ML-r2SCAN+U gives BaCuP2O8 (P-1) a hydrostatic bulk modulus of 39 GPa.